Ni–Cu–Si glass (80 at.% Ni, 5 at.% Cu and 15 at.% Si) by ML-DFT-r2SCAN (remark: a learned potential made the glass) → formation energy per atom -0.12 eV atom⁻¹
amorphous NbTe (atomic ratio Nb:Te = 10:90) by ML-r²SCAN+rVV10 (remark: a learned potential made the glass) → formation energy per atom 0.01 eV atom⁻¹